Machine-learning estimates, not calculations

| Crystal | Symmetry | System | Method | Result |
|---|---|---|---|---|
| 3C-CSi | - | interstitial Cu next to substitutional B on the C site (Cu_i–B_C) | ML-predicted DFT-HSE06 | pair binding energy for B_C^{-} + Cu_i^{+} → (B_C-Cu_i)^{0} (positive if bound) 1.23 eV |
| HfZrO4 | Pc | Cd on Hf's site next to interstitial K, an ordered alloy | ML-DFT-HSE06 | pair binding energy for neutral defects (positive if bound) 5.04 eV |